Machine-learning estimates, not calculations

formula	system	functional	migration energy [eV]
WC-type TaN	In(N) diffusing via V(N)	estimated r2SCAN	5.22